| compound | space group | functional | remark | result |
|---|---|---|---|---|
| YNi on GaP(110) | - | ML-r²SCAN with HSE06 band edges | this method failed a lab check | Schottky barrier to the conduction band 1.12 eV |
| ordered Ca2Ge0.5Si0.5 | R-3m, No. 166 | ML-HSE06 | - | predicted E_gap 0.92 eV |